Surrogate-model predictions

[estimated HSE06] wurtzite GaN, substitutional carbon on the nitrogen sublattice next to a N_i interstitial (remark: shallow levels aren't counted): transition level above valence band (0/-1) = 2.98 eV
[estimated HSE06] Si-I, Pt_Si-N_i complex (remark: shallow levels aren't counted): location of ε(+1/0) above the valence band edge = 0.34 eV
[ML-predicted HSE06 hybrid DFT] baddeleyite-type hafnium dioxide, vanadium interstitial next to a substitutional Si impurity at the Hf site (remark: shallow levels aren't counted): charge-state transition level (0/−1) referenced to the VBM = 4.44 eV
[estimated HSE06] α-quartz SiO2 (P3221), F substituting for O paired with interstitial Li (remark: shallow levels aren't counted): 0/-2 level, VBM-referenced = 7.66 eV
[ML-HSE06] wurtzite AlN, interstitial Ni with the H interstitial as its nearest neighbour (remark: shallow levels aren't counted): position of the +3/+2 level above the VBM = 0.53 eV
[estimated HSE06] monoclinic ZrO2, Ti atom occupying a Zr site beside Ta replacing a Zr atom (remark: shallow levels aren't counted): (0/-1) level measured from the valence band maximum = 4.75 eV
[ML-HSE06] β-Ga2O3, first-neighbour pair formed by Sc substituting for Ga and the Zn_Ga substitutional defect (remark: shallow levels aren't counted): energy of the 0/-1 transition above the valence band top = 0.98 eV
[surrogate HSE06] corundum (Al2O3), substitutional Sn on the Al site with interstitial Mn as its nearest neighbour (remark: shallow levels aren't counted): transition level for +4/+3 relative to the VBM = 1.15 eV